Machine-learning estimates, not calculations

ML-estimated r2SCAN+rVV10 predicts that a MnPd(110) [P4/mmm]/TiNiSn(110) [F-43m] stack (remark: this method failed a lab check: work of separation) has a work of interfacial separation of 3.2 J m⁻².
ML-estimated r2SCAN+rVV10 predicts that a Li(111) [Im-3m]/Ag(110) [Fm-3m] stack has a work of interfacial separation of 2.05 J m⁻².
ML-estimated r2SCAN+rVV10 gives a Co2MnGe(111) [Fm-3m]/BAs(111)B [F-43m] stack (remark: this method failed a lab check: work of separation) a work of interfacial separation of 3.29 J m⁻².
ML-estimated r2SCAN+rVV10 gives an YSi2(10-10) [P6/mmm]/InN(10-10) [P63mc] stack (remark: this method failed a lab check: work of separation) a work of interfacial separation of 1.88 J m⁻².